A fitted model's guesses for possibly hypothetical materials:

| Compound | Space group | Theory | Remark | Result |
|---|---|---|---|---|
| orthorhombic RhCuB | Fdd2, no. 43 | ML-DFT-r2SCAN | - | estimated electronic band gap 0.0 eV |
| rhombohedral Te<sub>3</sub>Pb<sub>6</sub>Se<sub>8</sub>S<sub>4</sub> | R-3m, no. 166 | ML-DFT-r2SCAN | - | estimated electronic band gap 0.5 eV |
| crystalline Zr3WN4 on amorphous HfO2 with 4.5 O/nm² between them | - | ML-DFT-r2SCAN | a learned potential made the glass | work per unit area to separate the interface without relaxation 5.0 J m-2 |
| SrMg8Cd3S12 | P1 | ML-DFT-r2SCAN | - | average lattice thermal conductivity κ<sub>L</sub> at 300 K without isotope scattering (Boltzmann transport equation, r2SCAN) 4 W m⁻¹ K⁻¹ |
| SrCaMgAsN | Cmc21 | ML-r²SCAN+rVV10 | - | conduction-band effective mass 0.4 mₑ |
| Mg impurity in Ag at T = 800 K | - | ML-DFT-r2SCAN | - | free energy of grain boundary segregation -0.1 eV |
| 1L-α-In<sub>2</sub>Se<sub>3</sub> (tetrahedral indium down) supported on cobalt disilicide (111) | - | ML-r²SCAN+rVV10 | - | energy per unit area to separate the interface into unrelaxed slabs 0.3 J m-2 |
| amorphous Te50Hf12S38 | - | ML-r²SCAN with HSE06's shift | a learned potential made the glass; this method failed a lab check | estimated Tauc-plot optical bandgap 0.8 eV |